Estimates from a network trained on simulations

amorphous Sn55Al22Zn13In10 oxide by ML-r2SCAN+rVV10 (remark: a learned potential made the glass) => formation energy per atom -2.03 eV per atom
Tl2MnSnS4 [I-42m] by ML-r2SCAN+rVV10 => effective hole mass 0.85 m0